Estimates, from a fitted model

Columns: ML-estimated bandgap [electron volts]; ML-estimated formation enthalpy [eV/atom]
Cu0.82Al1.18Se1.9, 2.59 -0.8
EuAl$_2$Se$_4$, 2.78 -1.5
Cu$_7$GeSe$_5$I$_{0.9}$Br$_{0.1}$, 1.37 -0.27
Y$_{0.1}$La$_{0.9}$F$_3$, 8.69 -4.4
Cd0.5In2.25Ag0.25Te3.85O0.15, 0.75 -0.42
Sm₃CrRuO₁₁, 1.26 -2.6
BaC$_{0.79}$N$_{0.21}$, 1.32 -0.35
AgInS0.4Se1.6, 1.41 -0.47
Cs5BiSe12I4, 1.51 -0.72
Cs3Nb2AsS11, 2.01 -0.9
Mn$_3$C$_{14}$H$_8$N$_{10}$O$_6$, 3.16 -0.29
Ge$_{0.9}$Si$_{0.1}$O$_2$, 5.14 -2.1
CsSrPS$_4$, 3.92 -1.4
Zn$_{0.8}$Be$_{0.2}$S, 4.02 -1.1
CsAgSe, 1.72 -0.8
BaZrS$_{1.6}$Se$_{1.4}$, 1.47 -2.0
Tl2CdGa2NiSe6, 1.41 -0.56
Bi$_3$InGe$_2$Se$_8$, 0.73 -0.39
K$_6$SrS$_4$, 2.76 -1.5
Co$_{0.17}$Ni$_{0.83}$TiO$_3$, 2.35 -2.5
Eu$_2$GeTe$_4$, 1.03 -1.1
Cu$_3$CdO$_4$, 1.28 -0.9
HgAu$_2$O$_2$F$_3$, 1.94 -0.68
NdBiFe₂S₆ (Pnma), 0.62 -1.0